Surrogate-model predictions

crystal; space group; case; functional; result
CdTe; F-43m; P(i)(+5), zinc-blende; ML-r2SCAN; migration enthalpy 1.69 eV
AlN; -; Mn atom at an interstitial site carrying total charge +2, wurtzite; ML-estimated HSE06; long-range migration barrier 1.89 eV
ZnTe; F-43m; +4 state of interstitial Sn, zinc-blende; surrogate r2SCAN; diffusion barrier 1.49 eV
fluorite-type NiSi2; -; F_int; ML-r2SCAN; hopping barrier for long-range diffusion 0.73 eV
Si3N4; P63/m; interstitial B diffusion, β-phase, charge +3; ML-r2SCAN; activation energy for migration 0.65 eV
CaF2; -; Sc_Ca–V_Ca pair with charge -1, fluorite-type; ML-estimated r2SCAN; migration barrier 2.48 eV
ZrO2; P21/c; Co in interstitial configuration carrying total charge +2, monoclinic; estimated HSE06; diffusion barrier 3.1 eV
YOF; R-3m; interstitial Se in the -2 charge state, rhombohedral; ML-r2SCAN; migration enthalpy 1.53 eV
InP; F-43m; ruthenium migration by the interstitial mechanism, zinc-blende, charge 0; ML-predicted r2SCAN; hopping barrier for long-range diffusion 0.96 eV
AlAs; F-43m; mobile interstitial Ga carrying total charge +1, zinc-blende; ML-predicted r2SCAN; activation energy for migration 1.16 eV
HfO2; -; Ba on interstitial sites carrying total charge +2, monoclinic; estimated HSE06; migration barrier 2.12 eV
wurtzite BeO; -; Mo in interstitial configuration in the +1 charge state; ML-predicted HSE06; long-range migration barrier 2.06 eV
Y2O3; -; B interstitial in charge state -1, bixbyite; estimated HSE06; long-range migration barrier 1.79 eV
ZnS; -; Al_i^+1, zinc-blende; ML-r2SCAN; diffusion barrier 1.07 eV
GeO2; P42/mnm; Ca migration by the interstitial mechanism, rutile, charge +2; ML-predicted r2SCAN; energy barrier for diffusion (excluding formation) 0.39 eV
SiC; -; -1 state of Nb in interstitial configuration, 4H; surrogate HSE06; diffusion barrier 2.38 eV
litharge-type SnO; -; Nb on interstitial sites, q = +2; estimated HSE06; kinetic barrier to long-range diffusion 1.14 eV
TaN; -; Se_N with a neighbouring V_N, WC-type; ML-predicted r2SCAN; hopping barrier for long-range diffusion 5.15 eV
fcc Ir; -; vacancy-mediated Se_Ir (V_Ir partner); surrogate r2SCAN; kinetic barrier to long-range diffusion 2.06 eV
BAs; F-43m; Zr atom at an interstitial site in the +2 charge state, zinc-blende; ML-predicted HSE06; rate-limiting migration barrier 2.62 eV
GaSb; -; Au on interstitial sites with charge -1, zinc-blende; ML-estimated r2SCAN; migration barrier 0.71 eV
GaAs; -; Fe_i^+2, zinc-blende; ML-predicted r2SCAN; energy barrier for diffusion (excluding formation) 0.56 eV
Sc2O3; Ia-3; Ag migration by the interstitial mechanism, bixbyite, charge +2; surrogate r2SCAN; migration barrier 1.49 eV
SrTiO3; I4/mcm; +4 state of interstitial W atoms, tetragonal; ML-r2SCAN; activation energy for migration 2.77 eV